Machine-learning estimates for possibly hypothetical materials.

- digenite (Cu9S5), (10-11) slab: ML-r2SCAN electron work function 5.2 eV
- amorphous Si64Ta36 oxynitride with 11% N: ML-r2SCAN (remark: a learned potential made the glass) formation energy -2.7 eV/atom
- CdZnSe2 in R3m, rhombohedral, vacant selenium site, in the growth environment that most promotes this defect: ML-r2SCAN+rVV10 with HSE06 band edges (remark: further charges may be stable) defect formation energy at mid-gap 1.3 eV
- PtS in P4_2/m, tetragonal, arsenic substituting for sulfur: ML-DD-RSH-CAM (remark: further charges may be stable) donor level (+1/0) above Ev 0.3 eV
- non-crystalline Ge0.45Se0.28S0.27: ML-r2SCAN with HSE06's shift (remark: a learned potential made the glass; this method failed a lab check) predicted Tauc-plot optical bandgap 1.2 eV
- F-43m BP(110) on F-43m SiGe(110): ML-r2SCAN+rVV10 with HSE06 band edges hole barrier from BP into SiGe -0.4 eV
- KxAg1−xNbO3 (x = 0.5)–KTaxSb1−xO3 (x = 0.5) heterointerface on a (001) SrZr0.5Sn0.5O3 substrate: an ML model of a dielectric-dependent hybrid + SOC (remark: this method failed a lab check) electron barrier from K0.5Ag0.5NbO3 into KTa0.5Sb0.5O3 1.2 eV
- CdxZn1−xO (x = 0.125)–Mg0.25Cd0.0625Zn0.6875O heterointerface on a (0001) GaN substrate: ML-HSE06 + SOC (remark: this method failed a lab check) electron barrier from Cd0.125Zn0.875O into Mg0.25Cd0.0625Zn0.6875O 0.5 eV